According to ML-HSE06 + SOC, the In$_{0.125}$Al$_{0.3125}$Ga$_{0.5625}$P/Al$_{0.5}$In$_{0.5}$P heterojunction on a (001) In$_{0.75}$Al$_{0.25}$P substrate (remark: this method failed a lab check) has a valence band offset (In$_{0.125}$Al$_{0.3125}$Ga$_{0.5625}$P relative to In$_{0.5}$Al$_{0.5}$P) of 0.3 eV.
According to ML-r²SCAN+rVV10, monolayer SnSe2 on 1T-TaS2 has a rigid work of separation of 0.3 J/m².
At the ML-HSE level, Co on Zn's site in CoZn2AlSe4 (space group I-42m) (remark: further charges may be stable) shows a (−1/0) level relative to the valence band maximum of 1.9 eV.
According to ML-r²SCAN, a neutral S vacancy in SnPd2PtS4 (space group P42/m) (S-rich) has an E$_{f}$ of 2.8 eV.
At the ML-r²SCAN level, the (32-1) surface of Co6B (space group P2/c) shows a work function Φ of 4.7 eV.
According to ML-r²SCAN+rVV10, B34H30Bi2NiO12 (space group P-1) has an electron band mass of 8 m0.
According to ML-r²SCAN+rVV10, the (100) facet of Ag$_{2}$PaRb$_{2}$Se$_{4}$ (space group C2/m) has an ionization potential of 2.5 eV.
According to ML-r²SCAN+rVV10, Nb$_{2}$CS$_{2}$/single-layer WSe$_{2}$ has a rigid work of separation of 0.4 J/m².
According to ML-r²SCAN, the (120) facet of ordered HgSn$_{0.5}$Ge$_{0.5}$N$_{2}$ (space group Pmn2$_{1}$) (from the bulk band edges) has an ionization potential of 5.4 eV.
According to ML-r²SCAN+rVV10, the (11$\bar{3}$) facet of H$_{4}$Sn (space group C2/c) has a specific surface energy of 0.1 J/m².
At the ML-r²SCAN level, Co and Pd on each other's sites in Co4Pd (space group I4/m) (charge: 0) shows an E$_{f}$ (close antisite pair) of 0.0 eV.
According to ML-DD-RSH-CAM, bismuth-site carbon in ordered Ca$_{3}$BiAs$_{0.5}$P$_{0.5}$ (space group P2$_{1}$/c) (remark: further charges may be stable) has a (−1/0) level relative to the valence band maximum of 1.0 eV.
At the ML-r²SCAN+rVV10 level, amorphous La$_{0.66}$B$_{0.34}$O$_{0.502}$N$_{0.665}$ (remark: a learned potential made the glass) shows a mass density (ρ) of 5.6 g/cm^3.
At the ML-DD-RSH-CAM level, aluminum-site titanium in AlP (space group F$\bar{4}$3m) (remark: further charges may be stable) shows a (−1/0) level relative to the valence band maximum of 2.2 eV.
According to ML-r²SCAN, the (001) facet of C$_{4}$Sc$_{2}$Zr (space group P4/mmm) has a specific surface energy of 1.5 J/m².
At the ML-r²SCAN level, Ba2(OH)2ICl (space group Cc) shows a static ε$_{r}$ of 9.
According to ML-r²SCAN, Ga$_{3}$Se$_{3}$Ta$_{2}$V$_{4}$ (space group C2/c) has a Drude plasma frequency of 1.8 eV.
According to ML-r²SCAN+rVV10, CsN$_{2}$Ta (space group Pmn2$_{1}$) has an estimated band gap of 2.2 eV.
According to ML-r²SCAN+rVV10 with HSE06 band edges, ZrSiTe/single-layer PbI$_{2}$ (remark: this method failed a lab check) has a Schottky barrier height for electrons of 0.7 eV.
According to ML-r²SCAN+rVV10, the Cu (100)/PdSb$_{2}$ (100) interface, fit 2 (remark: this method failed a lab check) has a work of separation of 1.9 J/m².
According to ML-GGA-PBEsol, RuCr2Ge3 (space group Pnma) has an estimated band gap of 0.0 eV.
According to ML-r²SCAN+rVV10 with HSE06 band edges, TaNi$_{2}$ (110) on hexagonal BN (0001) (remark: this method failed a lab check) has a Schottky barrier height for electrons of 2.6 eV.
According to ML-r²SCAN, the Au$_{3}$Zn–a-Al$_{2}$O$_{3}$ interface (remark: a learned potential made the glass; this method failed a lab check) has an effective work function of 4.5 eV.
At the ML model of a dielectric-dependent hybrid + SOC level, the KNbO$_{3}$/SrHf$_{0.5}$Zr$_{0.5}$O$_{3}$ heterojunction on a (001) LaAl$_{0.25}$Sc$_{0.75}$O$_{3}$ substrate (remark: this method failed a lab check) shows a conduction band offset (SrZr$_{0.5}$Hf$_{0.5}$O$_{3}$ relative to KNbO$_{3}$) of 2.8 eV.
At the ML-r²SCAN+rVV10 level, the Si (111)/CdBr$_{2}$ (0001) [4H polytype] interface (remark: this method failed a lab check) shows a work of separation of 0.3 J/m².
According to an ML model of the study of adsorption in HSE06 (starting from r²SCAN+rVV10's structures), the (100) facet of NbS$_{4}$Tl$_{3}$ (space group Fdd2) has an E$_{ad}$ of O using HSE06 of 2.1 eV.
At the ML-r²SCAN+rVV10 level, the Mg (0001)/tungsten carbide-type TaN (10$\bar{1}$0) interface (remark: this method failed a lab check) shows a work of separation of 1.8 J/m².
According to ML-r²SCAN+rVV10, the KF (100)/Zn$_{2}$SnO$_{4}$ (001) [spinel (100)] interface (remark: this method failed a lab check) has a work of separation of 0.9 J/m².
According to ML-r²SCAN+rVV10, amorphous (SiO$_{2}$)$_{0.518}$(CaO)$_{0.332}$(GeO$_{2}$)$_{0.114}$(B$_{2}$O$_{3}$)$_{0.036}$ (remark: a learned potential made the glass) has a Young's modulus of 64 GPa.
At the ML model of the study of adsorption in HSE06+D4 (starting from r²SCAN's structures) level, the (100) facet of AgAs$_{2}$Cs$_{4}$Cu (space group C2/m) shows an adsorption energy E$_{ads}$ of CO calculated using HSE06 with the D4 dispersion correction of -0.5 eV.
At the ML-r²SCAN level, amorphous (SrO)$_{0.636}$(Ta$_{2}$O$_{5}$)$_{0.133}$(TeO$_{2}$)$_{0.208}$(Y$_{2}$O$_{3}$)$_{0.023}$ (remark: a learned potential made the glass) shows a formation energy per atom (ΔE$_{f}$) of -2.9 eV atom⁻¹.
According to ML-r²SCAN with HSE06's shift, amorphous (Ta$_{2}$O$_{5}$)$_{0.351}$(HfO$_{2}$)$_{0.446}$(SiO$_{2}$)$_{0.203}$ (remark: a learned potential made the glass; this method failed a lab check) has an estimated E$_{Tauc}$ of 4.9 eV.